CaMgW2O8 (P2/c); ML-r2SCAN+U; incompressibility 109 GPa
La3AuIn2Se8 (I-42d, #122); ML-DFT (r2SCAN); incompressibility 48.9 GPa
Ta2CaTiWC5 (P63mc, #186); ML-DFT (r2SCAN); incompressibility 246 GPa
BaCa5Ag6 (Cmmm); ML-DFT (r2SCAN); incompressibility 36.1 GPa
BaSr4Ca3 (P4/nmm, #129); ML-DFT (r2SCAN); incompressibility 12.7 GPa
MgNiRuP2 (I-4m2, #119); ML-DFT (r2SCAN); incompressibility 157 GPa
AgGeF3 (R3m, #160); ML-DFT (r2SCAN); incompressibility 20.9 GPa
GaCu4 (P-3m1); ML-DFT (r2SCAN); incompressibility 147 GPa
sodium germanate (Cmc21, #36); ML-DFT (PBEsol); incompressibility 56 GPa
Zn2Ti3O8 (Pmn21); ML-r2SCAN+U; incompressibility 165 GPa
Na4Al2Ga2TeS7 (I-42m); ML-r2SCAN+D4; incompressibility 35.9 GPa
CrSbF10 (P21/c); ML-r2SCAN+U; incompressibility 13.3 GPa